Surrogate-model predictions

ML-r2SCAN+rVV10 run on LaRh₂(100)/BaSe₃(001) junction (remark: this method failed a lab check: work of separation) finished: work per unit area to separate the interface into two free surfaces = 2.85 J/m²
ML-r2SCAN+rVV10 run on NdGaO₃(110)/Rb₂PtC₂(11-20) junction finished: work per unit area to separate the interface into two free surfaces = 1.31 J/m²
ML-r2SCAN+rVV10 run on Im-3m Ra(110) on Pm-3m TbZn(110) finished: work per unit area to separate the interface into two free surfaces = 1.38 J/m²
ML-r2SCAN+rVV10 run on Sn(101)/Ag₂SiS₃(10-1) junction (remark: this method failed a lab check: work of separation) finished: work per unit area to separate the interface into two free surfaces = 0.57 J/m²
ML-r2SCAN+rVV10 run on Al(100)/Ni₂Ge(001) junction finished: work per unit area to separate the interface into two free surfaces = 3.7 J/m²
ML-r2SCAN+rVV10 run on Tm(0001)/LaPt₂(111) junction finished: work per unit area to separate the interface into two free surfaces = 3.07 J/m²
ML-r2SCAN+rVV10 run on Pm-3m PdCu3(100) on I-42d CaGeN2(100) (remark: this method failed a lab check: work of separation) finished: work per unit area to separate the interface into two free surfaces = 2.4 J/m²
ML-r2SCAN+rVV10 run on TiAl(101)/α-MoB-type WB(112) stack (remark: this method has passed no lab check, and failed one on pairs that react) finished: reversible work per unit area to separate the interface into two free surfaces = 4.24 J/m²
ML-r2SCAN+rVV10 run on Pt(110)/ZnAl₂S₄(110) junction (remark: this method failed a lab check: work of separation) finished: work per unit area to separate the interface into two free surfaces = 1.8 J/m²
ML-r2SCAN+rVV10 run on ScNiSb(110)/Y₂Si₂O₇(010) junction finished: work per unit area to separate the interface into two free surfaces = 1.1 J/m²
ML-r2SCAN+rVV10 run on NdCd(111)/Zr₃O(0001) junction finished: work per unit area to separate the interface into two free surfaces = 2.89 J/m²
ML-r2SCAN+rVV10 run on PdSi(101)/GaSb(100) junction (remark: this method failed a lab check: work of separation) finished: work per unit area to separate the interface into two free surfaces = 1.35 J/m²
ML-r2SCAN+rVV10 run on Cr₃Si(100)/TiO(20-1) junction finished: work per unit area to separate the interface into two free surfaces = 3.03 J/m²
ML-r2SCAN+rVV10 run on Os(10-10)/CdTe(110) junction (remark: this method failed a lab check: work of separation) finished: work per unit area to separate the interface into two free surfaces = 1.76 J/m²
ML-r2SCAN+rVV10 run on Pnma PtGe(001) on P-3m1 SrMg2Sb2(10-11) (remark: this method failed a lab check: work of separation) finished: work per unit area to separate the interface into two free surfaces = 1 J/m²
ML-r2SCAN+rVV10 run on SrPd₅(0001)/V(110) junction finished: work per unit area to separate the interface into two free surfaces = 4.99 J/m²
ML-r2SCAN+rVV10 run on I-42d CdGeAs2(100) on P63/mmc CuAlO2(10-10) finished: work per unit area to separate the interface into two free surfaces = 0.78 J/m²
ML-r2SCAN+rVV10 run on Ru₂Si(001)/VH₂(111) junction finished: work per unit area to separate the interface into two free surfaces = 2.9 J/m²
ML-r2SCAN+rVV10 run on Fm-3m Pt(100) on Pm-3m NdCd(111) finished: work per unit area to separate the interface into two free surfaces = 4.46 J/m²
ML-r2SCAN+rVV10 run on Pm-3m PrMg(100) on P4/n SrBr2(001) (remark: this method failed a lab check: work of separation) finished: work per unit area to separate the interface into two free surfaces = 0.72 J/m²
ML-r2SCAN+rVV10 run on FeAs₂(010)/MoO₃(100) junction finished: work per unit area to separate the interface into two free surfaces = 0.4 J/m²
ML-r2SCAN+rVV10 run on LuN(100)/Mg₂PN₃(100) junction finished: work per unit area to separate the interface into two free surfaces = 0.87 J/m²
ML-r2SCAN+rVV10 run on P4/mmm NbIr(110) on Amm2 BaTiO3(010) (remark: this method failed a lab check: work of separation) finished: work per unit area to separate the interface into two free surfaces = 1.87 J/m²
ML-r2SCAN+rVV10 run on MoO₃(100)/cubic CuI(100) junction finished: work per unit area to separate the interface into two free surfaces = 0.33 J/m²
ML-r2SCAN+rVV10 run on Tc(10-11)/Pt₂Si₃(0001) junction finished: work per unit area to separate the interface into two free surfaces = 3.86 J/m²
ML-r2SCAN+rVV10 run on AlAs(100)/Ca₂AsI(10-14) junction finished: work per unit area to separate the interface into two free surfaces = 0.9 J/m²
ML-r2SCAN+rVV10 run on Cmcm NbB(010) on P63/mmc La(0001) finished: work per unit area to separate the interface into two free surfaces = 3.07 J/m²
ML-r2SCAN+rVV10 run on P-62m Pt2Ge(11-21) on Pnma K2SO4(100) (remark: this method failed a lab check: work of separation) finished: work per unit area to separate the interface into two free surfaces = 0.38 J/m²
ML-r2SCAN+rVV10 run on CuZn(110) on Hf-ended SrHfO3(101) (orthorhombic perovskite structure) (remark: this method failed a lab check: a work of adhesion's change between two substrates) finished: reversible work per unit area to separate the interface into two free surfaces = 1.12 J/m²
ML-r2SCAN+rVV10 run on Pb(100)/CsAu(110) junction (remark: this method failed a lab check: work of separation) finished: work per unit area to separate the interface into two free surfaces = 0.67 J/m²
ML-r2SCAN+rVV10 run on LaTe(100)/WN(10-10) junction finished: work per unit area to separate the interface into two free surfaces = 2.05 J/m²
ML-r2SCAN+rVV10 run on TiO₂(101) [P4₂/mnm]/SrSb₂O₆(10-11) junction finished: work per unit area to separate the interface into two free surfaces = 1.27 J/m²